Surrogate-model predictions

Task: estimate the ML-predicted HSE06 result for Mn_{Al}-Br_{N} in aluminum nitride (AlN).
Answer: pair binding energy for Br_{N}^•• + Mn_{Al}^• ⇌ (Br_{N}–Mn_{Al})^••• (positive means attraction) -0.62 eV

Q: What does ML-estimated HSE06 give for I_{O}-Al_{Hf} in orthorhombic hafnium oxide (HfO2) in Pca2_1?
A: The pair binding energy for Al_{Hf}^• + I_{O}^••• ⇌ (Al_{Hf}–I_{O})^•••• (positive means attraction) is 2.8 eV.

Task: estimate the ML-estimated HSE06 result for Na_{i}-Cd_{Al} in alpha-Al2O3.
Answer: pair binding energy for E_F at the CBM (positive means attraction) 0.52 eV

Q: What does estimated HSE06 give for Mo_{In}-Al_{In} in bixbyite In2O3 in Ia-3?
A: The pair binding energy for Fermi level at the host's own trapped hole's level (positive means attraction) is -0.1 eV.